Estimates from a network trained on simulations for materials that may not exist

AlVO4 (Pnma), (210)-oriented surface; ML-r2SCAN+rVV10; γ_surf: 1.0 J/m²
LiPb2Sn2 (I4/mmm), (101)-oriented surface; ML-r2SCAN+rVV10; γ_surf: 0.5 J/m²
Ba3IrCl2 (C2/m), (11-1)-oriented surface; ML-r2SCAN+rVV10; γ_surf: 0.4 J/m²
Ca6RhAl2 (P-62m), (21-30)-oriented surface; ML-r²SCAN; γ_surf: 0.6 J/m²
ScBi6As5Se18 (Pmm2), (102) surface; ML-r2SCAN+D4; γ_surf: 0.3 J/m²
SrSe (Pbcn), (001)-oriented surface; ML-r2SCAN+D4; γ_surf: 0.6 J/m²
ordered PdIn0.75Al0.25 (R3), (2-1-13)-oriented surface; ML-r²SCAN; γ_surf: 1.2 J/m²
La5Fe2Sn (I4/mcm), (001)-oriented surface; ML-r²SCAN; γ_surf: 0.7 J/m²